Estimated by a model fitted to DFT

- K(110) on TaN-ended TaN(11−21) (ε-TaN structure): estimated r²SCAN+rVV10 (remark: this method has passed no lab check, and failed one on pairs that react) work of separation 1 J/m2
- Pd(001) on top of C49-structured ZrSi₂(001): estimated r²SCAN+rVV10 (remark: this method has passed no lab check, and failed one on pairs that react) work of separation 4.31 J/m2